ML estimates for materials that may not exist:

Calculations on amorphous Nb0.71Zr0.16Ti0.13Ox with ML-r2SCAN with HSE06's shift (remark: a learned potential made the glass; this method failed a lab check) yield an estimated Tauc gap of 4.2 eV.